Within ML-DFT (r2SCAN), osmium in molybdenum at 500 K is found to have a free energy of segregation to grain boundaries of -0.9 eV.

thallium in rhodium at 550 K was studied in ML-DFT (r2SCAN), where its free energy of segregation to grain boundaries equals -0.8 eV.

bromine in molybdenum at 700 K was studied in ML-DFT (r2SCAN), where its free energy of segregation to grain boundaries equals -1.7 eV.

lead in iridium at 400 K was studied in ML-DFT (r2SCAN), where its free energy of segregation to grain boundaries equals -1.3 eV.

manganese in copper at 500 K was studied in ML-DFT (r2SCAN), where its free energy of segregation to grain boundaries equals -0.2 eV.

Within ML-DFT (r2SCAN), bromine in copper at 550 K is found to have a free energy of segregation to grain boundaries of -1.1 eV.

Within ML-DFT (r2SCAN), platinum in aluminum at 400 K is found to have a free energy of segregation to grain boundaries of -0.6 eV.

Within ML-DFT (r2SCAN), hydrogen in tungsten at 800 K is found to have a free energy of segregation to grain boundaries of -1.4 eV.

Within ML-DFT (r2SCAN), bismuth in copper at 400 K is found to have a free energy of segregation to grain boundaries of -1.0 eV.

Au in Ni at 450 K was studied in ML-DFT (r2SCAN), where its free energy of segregation to grain boundaries equals -0.6 eV.

strontium in rhodium at 750 K was studied in ML-DFT (r2SCAN), where its free energy of segregation to grain boundaries equals -1.8 eV.

Within ML-DFT (r2SCAN), bromine in silver at 600 K is found to have a free energy of segregation to grain boundaries of -0.5 eV.

Within ML-DFT (r2SCAN), sodium in silver at 400 K is found to have a free energy of segregation to grain boundaries of -0.3 eV.

Within ML-DFT (r2SCAN), iodine in nickel at 600 K is found to have a free energy of segregation to grain boundaries of -1.3 eV.

Within ML-DFT (r2SCAN), technetium in nickel at 450 K is found to have a free energy of segregation to grain boundaries of -0.2 eV.

zirconium in rhodium at 500 K was studied in ML-DFT (r2SCAN), where its free energy of segregation to grain boundaries equals -0.6 eV.

Within ML-DFT (r2SCAN), strontium in rhodium at 700 K is found to have a free energy of segregation to grain boundaries of -1.8 eV.

Within ML-DFT (r2SCAN), Mg in Ti at 750 K is found to have a free energy of segregation to grain boundaries of -0.2 eV.

yttrium in aluminum at 900 K was studied in ML-DFT (r2SCAN), where its free energy of segregation to grain boundaries equals -0.9 eV.

Within ML-DFT (r2SCAN), antimony in rhodium at 850 K is found to have a free energy of segregation to grain boundaries of -0.6 eV.

Within ML-DFT (r2SCAN), molybdenum in titanium at 500 K is found to have a free energy of segregation to grain boundaries of -0.4 eV.

Within ML-DFT (r2SCAN), lithium in palladium at 900 K is found to have a free energy of segregation to grain boundaries of 0.0 eV.

tin in molybdenum at 650 K was studied in ML-DFT (r2SCAN), where its free energy of segregation to grain boundaries equals -0.9 eV.

barium in rhodium at 600 K was studied in ML-DFT (r2SCAN), where its free energy of segregation to grain boundaries equals -2.2 eV.